Within ML-r2SCANh, Y3CuTe5 in Pbam, no. 55 is found to have a predicted VBM–CBM gap of 1.05 eV.
Within ML-r²SCAN, CsKReH9 in Pnma, no. 62 is found to have a predicted VBM–CBM gap of 5.48 eV.
La3CrPd3 in C2/m, no. 12 was studied in ML-r²SCAN, where its predicted VBM–CBM gap equals 0.00 eV.
Within ML-r2SCAN+rVV10, ZnSc6S5 in C2/m, no. 12 is found to have a predicted VBM–CBM gap of 0.00 eV.
Ru3Zn in P21/m was studied in ML-r²SCAN, where its predicted VBM–CBM gap equals 0.00 eV.
Within ML-r²SCAN, MoZrN in P21/m is found to have a predicted VBM–CBM gap of 0.00 eV.
Ba6Sc12Ga6Te2N5 in I4mm, no. 107 was studied in ML-r2SCAN+rVV10, where its predicted VBM–CBM gap equals 0.00 eV.
Within ML-r²SCAN, LiBiAsO in P4/nmm is found to have a predicted VBM–CBM gap of 0.00 eV.
MgHfN2 in R-3m, no. 166 was studied in ML-PBEsol, where its predicted VBM–CBM gap equals 1.16 eV.
La4Ag2Ir2PdRh in P4/nmm was studied in ML-r²SCAN, where its predicted VBM–CBM gap equals 0.00 eV.
Sc3Ni2IrSn3 in P-62m, no. 189 was studied in ML-r²SCAN, where its predicted VBM–CBM gap equals 0.00 eV.
Within ML-r²SCAN, ZrTiRu in Cmcm, no. 63 is found to have a predicted VBM–CBM gap of 0.00 eV.
ordered Hf0.75Ti0.25S2 in P4mm, no. 99 was studied in ML-r2SCAN+rVV10, where its predicted VBM–CBM gap equals 0.49 eV.
Within ML-r2SCAN+U, K2SnUF8 in I-4m2 is found to have a predicted VBM–CBM gap of 2.00 eV.
Within ML-r2SCAN+rVV10, ErCo2B2 in I4/mmm, no. 139 (remark: 4f levels left out) is found to have a predicted VBM–CBM gap of 0.00 eV.
Within ML-r²SCAN, Sc2Ru3Al in P63/mmc is found to have a predicted VBM–CBM gap of 0.00 eV.